Machine-learning estimates for materials that may not exist (not simulated directly).

ML-hybrid DFT (HSE06) gives Cd3MgSi2Te2O14 [P21/c] an atomic volume of 12.4 Å³ per atom.

ML-DFT (r2SCAN) predicts that Al4AuSr2Si3 [P-4m2] has an atomic volume of 20.7 Å³ per atom.

ML-DFT (r2SCAN) predicts that Zn2ZrY [P4/mmm] has an atomic volume of 20.3 Å³ per atom.

ML-DFT (r2SCAN) gives AlCo2Sm6 [Immm] an atomic volume of 25.9 Å³ per atom.

ML-DFT (r2SCAN) predicts that MnRhMgNb [F-43m] has an atomic volume of 15.5 Å³ per atom.

ML-DFT (r2SCAN) predicts that Pd3Zn7Hf6 [I-42d] has an atomic volume of 17.1 Å³ per atom.

ML-r2SCAN+U predicts that VTiO4 [P2/c] has an atomic volume of 9.76 Å³ per atom.

ML-r2SCAN+rVV10 predicts that C14H17N3O4 [P-1] has an atomic volume of 8.68 Å³ per atom.

ML-r2SCAN+rVV10 predicts that InAgICl2 [P1] has an atomic volume of 31.0 Å³ per atom.

ML-DFT (r2SCAN) predicts that Sr2N2I [C2/c] has an atomic volume of 23.8 Å³ per atom.

ML-DFT (r2SCAN) predicts that Rh2Au3 [P63/m] has an atomic volume of 16.0 Å³ per atom.

ML-r2SCAN+rVV10 gives Ca5Sb4Te [Immm] an atomic volume of 30.8 Å³ per atom.

ML-r2SCAN+rVV10 predicts that Ba9Si2GeSO2 [P23] has an atomic volume of 32.5 Å³ per atom.

ML-DFT (r2SCAN) gives NiPt4Ag5 [P4/mmm] an atomic volume of 15.6 Å³ per atom.

ML-DFT (r2SCAN) gives Pd6FeIn9Al4Y6 [Pm] an atomic volume of 20.9 Å³ per atom.

ML-DFT (r2SCAN) predicts that Cu5TiCa4 [Pmmm] has an atomic volume of 21.0 Å³ per atom.

ML-hybrid DFT (HSE06) predicts that Ca11B6SN14 [Pmmn] has an atomic volume of 14.7 Å³ per atom.

ML-DFT (r2SCAN) gives ScLa6Ca [P4/mmm] an atomic volume of 37.2 Å³ per atom.

ML-DFT (r2SCAN) predicts that Sc2Al3 [Fdd2] has an atomic volume of 19.3 Å³ per atom.

ML-hybrid DFT (HSE06) predicts that Y2MgO6 [P42/mnm] has an atomic volume of 12.4 Å³ per atom.

ML-DFT (r2SCAN) gives La2Si2O7 [Fd-3m] an atomic volume of 11.2 Å³ per atom.

ML-DFT (r2SCAN) gives BeK2GeSe4 [I-42m] an atomic volume of 25.5 Å³ per atom.

ML-r2SCAN+rVV10 gives Ge2As2TeO [P21] an atomic volume of 24.4 Å³ per atom.

ML-r2SCANh gives Ni8MgCa7O16 [P1] an atomic volume of 10.8 Å³ per atom.

ML-DFT (r2SCAN) gives Be6Ga2B4O15 [Ima2] an atomic volume of 8.53 Å³ per atom.

ML-DFT (r2SCAN) predicts that Cd2CeNdAs2O2 [P4mm] has an atomic volume of 20.5 Å³ per atom.

ML-r2SCAN+rVV10 predicts that SnHg4TeSe4 [R3m] has an atomic volume of 30.0 Å³ per atom.

ML-DFT (r2SCAN) gives VPt6Zn [P4/mmm] an atomic volume of 14.7 Å³ per atom.

ML-r2SCAN+rVV10 predicts that Ca4SbPI2 [Pc] has an atomic volume of 32.4 Å³ per atom.

ML-DFT (r2SCAN) gives RuSr3O5 [C2/m] an atomic volume of 14.8 Å³ per atom.

ML-DFT (r2SCAN) predicts that CaGe2 [P-3m1] has an atomic volume of 23.5 Å³ per atom.

ML-r2SCAN+rVV10 gives ThTe2Rh [Cmcm] an atomic volume of 26.5 Å³ per atom.